Al-Si-Sr-O-N glass (cation ratio Al:Si:Sr = 45:31:24, N/(N+O) = 0.2) by ML-r2SCAN with HSE06's shift (remark: a learned potential made the glass; this method failed a lab check) -> predicted Tauc optical gap 5.0 eV
barium boron oxide glass (B/(Ba+B) = 0.24) by ML-r2SCAN with HSE06's shift (remark: a learned potential made the glass; this method failed a lab check) -> predicted Tauc optical gap 4.1 eV
amorphous Zr41Y26Zn24Ti9 oxide by ML-r2SCAN with HSE06's shift (remark: a learned potential made the glass; this method failed a lab check) -> predicted Tauc optical gap 4.6 eV
amorphous Al60Cu23Ta12Hf5 oxide by ML-r2SCAN with HSE06's shift (remark: a learned potential made the glass; this method failed a lab check) -> predicted Tauc optical gap 4.5 eV